Machine-learning estimates, not calculations

The Br–Be complex (Br_{O}–Be_{Hf}) in o-hafnium dioxide (Pca21) was studied in ML-estimated HSE06, where its pairing energy (positive = bound) for Be_{Hf} (q = +1) + Br_{O} (q = +1) -> (Be_{Hf}-Br_{O}) (q = +2) equals 2.28 eV.